CuGePS in R3m | ML-r2SCANh | formation energy per atom: -0.32 eV/atom
BaLi2Ti12PbO29 in P1, (001) surface | ML-r2SCAN | ionization potential (IP): 6.56 eV
amorphous Al53Ti29Pb18 oxide | ML-r2SCAN+rVV10 (remark: a learned potential made the glass) | elastic modulus: 96 GPa
Cu2GeSe4 in Imma | ML-r2SCAN | formation energy per atom: -0.19 eV/atom